Properties predicted by machine learning for possibly hypothetical materials:

1. Ag₂MnSnSe₄ (I-42m): ML-DFT-r2SCAN specific isochoric heat capacity cv at T = 298 K 0.273 J g⁻¹ K⁻¹
2. Sn(HCN)₂ (C2/c): ML-r2SCAN+rVV10 specific isochoric heat capacity cv at T = 298 K 0.561 J g⁻¹ K⁻¹
3. AgScP₂O₇ (C2): ML-DFT-r2SCAN specific isochoric heat capacity cv at T = 298 K 0.563 J g⁻¹ K⁻¹
4. NdO2 (P-1): ML-DFT-r2SCAN specific isochoric heat capacity cv at T = 298 K 0.356 J g⁻¹ K⁻¹